Task: estimate the ML-DFT-r2SCAN result for AgTi5Te10 in Cm, No. 8.
Answer: K_0 28.5 GPa

Task: estimate the ML-DD-RSH-CAM result for a Bi-on-Se antisite (BiSe) in YBiSe3 in R3m, No. 160 (remark: further charges may be stable).
Answer: (-1/0) CTL above the VBM 0.31 eV